Machine-learning estimates, not calculations

According to estimated r2SCAN+rVV10, the SiGe(110)/AgAlTe$_{2}$(101) interface has an interfacial work of separation of 1.13 J/m^2.
At the estimated r2SCAN+rVV10 level, Pm-3m ThTe(110) on Pnma YAlO3(001) (remark: this method failed a lab check: work of separation) shows an interfacial work of separation of 1.95 J/m^2.
According to estimated r2SCAN+rVV10, a film of Ga(010) on polar orthorhombic hafnia-structured HfO$_{2}$(100) (remark: this method failed a lab check: a work of adhesion's change between two substrates) has an interfacial work of separation of 0.92 J/m^2.
At the estimated r2SCAN+rVV10 level, the Ag$_{3}$AsS$_{3}$(11$\bar{2}$0)/tetragonal GeO$_{2}$(110) interface shows an interfacial work of separation of 0.75 J/m^2.
At the estimated r2SCAN+rVV10 level, the NbIr(110)/BeTe(100) interface (remark: this method failed a lab check: work of separation) shows an interfacial work of separation of 2.52 J/m^2.
According to estimated r2SCAN+rVV10, Pd(001) on B2O3(01−11) (trigonal boria structure) (remark: this method failed a lab check: a work of adhesion's change between two substrates) has an interfacial work of separation of 0.5 J/m^2.
At the estimated r2SCAN+rVV10 level, Pt(001) on TiSi2(010) (C49 structure) (remark: this method has passed no lab check, and failed one on pairs that react) shows an interfacial work of separation of 5.07 J/m^2.
At the estimated r2SCAN+rVV10 level, the PdCu$_{3}$(100)/Rb$_{2}$HgO$_{2}$(001) interface (remark: this method failed a lab check: work of separation) shows an interfacial work of separation of 0.4 J/m^2.
At the estimated r2SCAN+rVV10 level, the TaB$_{2}$(10$\bar{1}$2)/CaGa$_{2}$As$_{2}$(11$\bar{2}$0) interface (remark: this method failed a lab check: work of separation) shows an interfacial work of separation of 2.34 J/m^2.
According to estimated r2SCAN+rVV10, the CaTi$_{2}$O$_{4}$(001)/YB$_{2}$(10$\bar{1}$1) interface has an interfacial work of separation of 1.67 J/m^2.
According to estimated r2SCAN+rVV10, the PrHg(110)/MoP(10$\bar{1}$0) interface has an interfacial work of separation of 2.48 J/m^2.
According to estimated r2SCAN+rVV10, the rhombohedral Ga$_{2}$O$_{3}$(10$\bar{1}$1)/YAlO$_{3}$(110) interface has an interfacial work of separation of 2.61 J/m^2.
According to estimated r2SCAN+rVV10, a film of Zr(0001) on CaWO$_{4}$(112) (remark: this method failed a lab check: a work of adhesion's change between two substrates) has an interfacial work of separation of 2.06 J/m^2.
At the estimated r2SCAN+rVV10 level, F-43m GaAs(110) on Pnma NdRhO3(001) shows an interfacial work of separation of 1.69 J/m^2.
At the estimated r2SCAN+rVV10 level, the ThRh$_{3}$(110)/Nb$_{3}$B$_{2}$(111) interface shows an interfacial work of separation of 5.2 J/m^2.
At the estimated r2SCAN+rVV10 level, I4/mcm Nb5Ge3(101) on Fm-3m Al(111) shows an interfacial work of separation of 2.89 J/m^2.
At the estimated r2SCAN+rVV10 level, R-3m MgCN2(11-20) on F-43m BP(110) shows an interfacial work of separation of 0.66 J/m^2.
According to estimated r2SCAN+rVV10, the YMg(100)/TaTe$_{2}$(20$\bar{1}$) interface has an interfacial work of separation of 1.86 J/m^2.
At the estimated r2SCAN+rVV10 level, the SrPd$_{5}$(10$\bar{1}$0)/LaSn$_{3}$(111) interface shows an interfacial work of separation of 3.07 J/m^2.
At the estimated r2SCAN+rVV10 level, the MnGa(001)/rhombohedral MoS$_{2}$(0001) interface (remark: this method failed a lab check: work of separation) shows an interfacial work of separation of 1.49 J/m^2.
According to estimated r2SCAN+rVV10, the InPO$_{4}$(011)/c-BN(100) interface has an interfacial work of separation of 2.17 J/m^2.
At the estimated r2SCAN+rVV10 level, the PbTi$_{3}$O$_{7}$(001)/YNbO$_{4}$(22$\bar{1}$) interface shows an interfacial work of separation of 1.17 J/m^2.
According to estimated r2SCAN+rVV10, I4/mmm NbPd3(112) on I4/mcm CuAl2(110) has an interfacial work of separation of 3.75 J/m^2.
According to estimated r2SCAN+rVV10, a film of Co(0001) on 4H-structured SiC(10$\bar{1}$0) (remark: this method failed its lab check) has an interfacial work of separation of 3.33 J/m^2.
At the estimated r2SCAN+rVV10 level, the Sr$_{2}$NBr(10$\bar{1}$4)/PbCl$_{2}$(001) interface shows an interfacial work of separation of 0.69 J/m^2.
According to estimated r2SCAN+rVV10, the Zr$_{5}$Al$_{3}$C(0001)/V(111) interface has an interfacial work of separation of 3.93 J/m^2.
According to estimated r2SCAN+rVV10, the V$_{3}$Sb(100)/BaTiF$_{6}$(01$\bar{1}$2) interface (remark: this method failed a lab check: work of separation) has an interfacial work of separation of 1.11 J/m^2.
According to estimated r2SCAN+rVV10, the cubic CdS(100)/CuRhO$_{2}$(10$\bar{1}$1) interface has an interfacial work of separation of 1.61 J/m^2.
According to estimated r2SCAN+rVV10, the TeO$_{3}$(11$\bar{2}$0)/HfS$_{3}$(001) interface has an interfacial work of separation of 0.75 J/m^2.
At the estimated r2SCAN+rVV10 level, the IrO$_{2}$(100)/YB$_{12}$(110) interface shows an interfacial work of separation of 4.37 J/m^2.
At the estimated r2SCAN+rVV10 level, Hf(0001) on SiO2(111) (α-cristobalite structure) (remark: this method failed a lab check: a work of adhesion's change between two substrates) shows an interfacial work of separation of 2.16 J/m^2.
According to estimated r2SCAN+rVV10, the Bi$_{2}$Te$_{2}$S(0001)/PbSe(100) interface has an interfacial work of separation of 0.32 J/m^2.